Estimates for ideal, clean interfaces

surrogate r2SCAN+rVV10 run on fcc Au(100)/trigonal HfTe₂(0001) interface finished: work of separation = 0.8 J/m²
surrogate r2SCAN+rVV10 run on Fd-3m MgCu2(111) on P-6m2 WN(10-10) finished: work of separation = 1.9 J/m²
surrogate r2SCAN+rVV10 run on tetragonal Zr₉S₂(101)/monoclinic MoO₂(10-1) interface finished: work of separation = 3.6 J/m²
surrogate r2SCAN+rVV10 run on fluorite-type PrH₂(110)/rhombohedral Sb(0001) interface finished: work of separation = 0.9 J/m²
surrogate r2SCAN+rVV10 run on cubic BaMoO₃(100)/monoclinic ZrSe₃(001) interface (remark: this method failed a lab check: work of separation) finished: work of separation = 1.4 J/m²
surrogate r2SCAN+rVV10 run on Fm-3m Pd(111) on P63/mcm Hf5Al3N(0001) finished: work of separation = 4.8 J/m²
surrogate r2SCAN+rVV10 run on hexagonal BaAg₅(10-10)/tetragonal CdSnAs₂(110) interface (remark: this method failed a lab check: work of separation) finished: work of separation = 1.6 J/m²
surrogate r2SCAN+rVV10 run on WC-type ZrTe(11-20)/olivine-type Ca₂GeO₄(100) interface (remark: this method failed a lab check: work of separation) finished: work of separation = 0.9 J/m²